Estimates from a network trained on simulations for real and hypothetical materials.

[ML-HSE06] ScK3Si3O9 [No. 31]: estimated E_g = 6.19 eV
[ML-HSE06] RaGa2P4O14 [No. 2]: estimated E_g = 6.88 eV